Estimates, from a fitted model

Columns: ML-estimated band gap [eV]; ML-estimated indentation hardness [GPa]; ML-estimated volume per atom [Å³]; ML-estimated melting point [kelvin]
InAs0.57Sb0.43 | 0.13 3.00 30.6 945
La2Ge9N14 | 3.21 13.7 13.12 1763
Cr0.7Bi0.3Cl2 | 1.80 1.97 23.9 829
H9OsN7Br2 | 2.39 0.90 11.44 452
Ba0.9Sr0.1H2 | 3.51 2.20 18.14 1103
GaN0.9999C0.0001 | 3.37 15.7 11.47 2458
Mn2MoAs12 | 0.33 5.3 18.57 1075
Cs2SnHgSe4 | 2.14 0.92 34.4 964